At the ML-GGA-PBEsol level, Mn3 Ru1 Sn13 Zn1 [I4/mcm] shows a bulk resistivity at room temperature of 114 μΩ cm.
According to ML-r²SCAN+rVV10, melt-quenched amorphous La2O3-SiO2-PbO (29 mol% La2O3 and 23.2 mol% PbO, balance SiO2) (remark: a learned potential made the glass) has an E of 64 GPa.
At the ML-r²SCAN level, a dilute Co solute in fcc elemental rhodium shows a solution energy E_sol (elemental solute reference) of 0.16 eV.
According to ML-DD-r²SCANH with spin-orbit coupling, NaLiAgP [Pmn21] has an estimated Eg of 1.17 eV.